{"compound": "Sc3Au8Sn", "space_group": "P4/mbm", "method": "ML-r2SCAN", "width of hyperbolic range [eV]": 0.00}
{"compound": "V₆Te₁₃", "space_group": "P1̄", "method": "ML-HSE06", "volume [Å³ per atom]": 28}